Estimates from a network trained on simulations

When the Sn (100)/ML Sb2Te3 contact is calculated with ML-r2SCAN+rVV10 with HSE06 band edges (remark: this method failed a lab check), the n-type barrier height is -0.1 eV. We ran ML-r2SCAN meta-GGA on La2Cr4ZnSn [P-3m1] and found that its ω_p is 2.1 eV. We ran ML-r2SCAN with HSE06's shift on non-crystalline HfAlZrON (23 at.% Hf, 12.6 at.% Al, 2.7 at.% Zr, 44.4 at.% O and 17.3 at.% N) (remark: a learned potential made the glass; this method failed a lab check) and found that its estimated optical gap E_opt from Tauc extrapolation is 3.9 eV. We ran ML-r2SCAN meta-GGA on the (001) MnNiRhGa surface [I-4m2] and found that its work function is 4.2 eV. We ran ML-r2SCAN+rVV10 on Pb3As2Te6 (2L) (remark: this method failed a lab check) and found that its work of adhesion is 0.35 J m⁻². We ran ML-r2SCAN+rVV10 on TaC (100) (Fm-3m) deposited on LaBO3 (101) (Pnma) (remark: this method failed a lab check) and found that its interfacial work of separation is 1.0 J m⁻². We ran ML-r2SCAN meta-GGA on a-Co-Hf-P (9 at.% Hf and 6 at.% P, balance Co) (remark: a learned potential made the glass) and found that its formation energy per atom (E_form) is 0.0 eV/atom. We ran ML-r2SCAN meta-GGA on amorphous Ge52Y48 oxide (remark: a learned potential made the glass) and found that its static dielectric constant is 13. We ran ML-r2SCAN meta-GGA on a single Ge ↔ Zn site swap in ZnGeO3 [P3_112] (charge: 0) and found that its energy cost of swapping two nearby atoms is 1.5 eV. When crystalline MnAlC2 on amorphous HfO2 with 2 O/nm² between them is calculated with ML-r2SCAN meta-GGA (remark: a learned potential made the glass; this method failed a lab check), the effective work function is 3.8 eV. When a CuGa2/SiGe (100) Schottky contact is calculated with ML-r2SCAN with HSE06 band edges (remark: this method failed a lab check), the n-type barrier height is 0.8 eV. When Ga on Sn's site in SnSe2 [P21/c] is calculated with ML-DD-RSH-CAM (remark: further charges may be stable), the charge-state transition level (0/+) referenced to the VBM is 0.6 eV. When crystalline PdZrC2/amorphous HfO2 is calculated with ML-r2SCAN meta-GGA (remark: a learned potential made the glass; this method failed a lab check), the effective work function is 4.2 eV. We ran ML-r2SCAN meta-GGA on the (010) CuGa2RhS5 surface [Pm] and found that its ionization potential is 5.5 eV. We ran ML-r2SCAN meta-GGA on a neutral V vacancy in VAs2 [C2/m] (V-rich) and found that its formation energy is 3.7 eV. We ran ML-r2SCAN+rVV10 on Co (0001) deposited on SrF2 (111) (remark: this method failed a lab check) and found that its interfacial work of separation is 0.5 J m⁻².